Machine-learning estimates for real and hypothetical materials (not first-principles results)

According to ML-r2SCAN+rVV10, BaSiSeS₂ in Pnma has a Tr(κL)/3 of the isotopically pure material at room temperature (BTE, r2SCAN functional) of 1.23 W/mK. According to ML-r2SCAN+rVV10, PbLa6HfO12 in P-1 has a Tr(κL)/3 of the isotopically pure material at room temperature (BTE, r2SCAN functional) of 2.51 W/mK. At the ML-r2SCAN+U level, PbSbO(BO₃) in Pnma (at 300 K) shows an isotopically pure κph of 1.62 W/mK. At the ML-r2SCAN+rVV10 level, CsRbZr₂Ag₂S₆ in P2/c (at 300 K) shows an isotopically pure κph of 0.86 W/mK. At the ML-r²SCAN level, cadmium(II) fluoride in Pbca (at 300 K) shows an isotopically pure κph of 2.83 W/mK. According to ML-r2SCAN+rVV10, BaLaCuSe₃ in P1̄ (at 300 K) has an isotopically pure κph of 1.53 W/mK. According to ML-r²SCAN, CsInSn₂F₈ in P1̄ has a Tr(κL)/3 of the isotopically pure material at room temperature (BTE, r2SCAN functional) of 0.75 W/mK. According to ML-r2SCAN+rVV10, Y₄CdTe₇ in R3m (at 300 K) has an isotopically pure κph of 1.51 W/mK. At the ML-r2SCAN+rVV10 level, Ga2SSe2 in I41md (at 300 K) shows an isotopically pure κph of 3.4 W/mK. At the ML-r2SCAN+rVV10 level, ordered Ge₁.₅Si₀.₅Te₃ in R3 (at 300 K) shows an isotopically pure κph of 0.63 W/mK. According to ML-r²SCAN, FrS₂(PO₄)₃ in R3̄c (at 300 K) has an isotopically pure κph of 1.24 W/mK. According to ML-r2SCAN+rVV10, AgAl₂O₄ in P2₁/m has a Tr(κL)/3 of the isotopically pure material at room temperature (BTE, r2SCAN functional) of 13.5 W/mK. At the ML-r²SCAN level, K₂PtC₂ in P3̄m1 (temperature: 300) shows a Tr(κL)/3 of the isotopically pure material at room temperature (BTE, r2SCAN functional) of 8.3 W/mK. At the ML-r2SCAN+U level, CaMg₅Fe₃O₁₁ in I4₁22 (at 300 K) shows an isotopically pure κph of 10.4 W/mK. According to ML-r²SCAN, SrSnN₂ in Pna2₁ has a Tr(κL)/3 of the isotopically pure material at room temperature (BTE, r2SCAN functional) of 5.9 W/mK. According to ML-r²SCAN, ZnCd₃Au₄S₆ in Pm (temperature: 300) has a Tr(κL)/3 of the isotopically pure material at room temperature (BTE, r2SCAN functional) of 1.61 W/mK. According to ML-r2SCAN+rVV10, TlSH in Pcca has a Tr(κL)/3 of the isotopically pure material at room temperature (BTE, r2SCAN functional) of 0.78 W/mK. At the ML-r²SCAN level, thallous arsenate in P6₃ (at 300 K) shows an isotopically pure κph of 0.55 W/mK. At the ML-r²SCAN level, NaPbF₅ in C2/c (at 300 K) shows an isotopically pure κph of 0.89 W/mK. At the ML-r²SCAN level, ZnCu₃Pd₂F₁₆ in P1̄ (at 300 K) shows an isotopically pure κph of 2.51 W/mK. At the ML-r²SCAN level, CaAl4O7 in Pmn21 (at 300 K) shows an isotopically pure κph of 3.12 W/mK. According to ML-r²SCAN, BaCa(HVO₄)₂ in P2₁/c (at 300 K) has an isotopically pure κph of 1.23 W/mK. According to ML-r²SCAN, TbBr₂F in C2/c (at 300 K) has an isotopically pure κph of 1.64 W/mK. According to ML-r²SCAN, Cs₂NaAs in I4̄ (at 300 K) has an isotopically pure κph of 0.43 W/mK.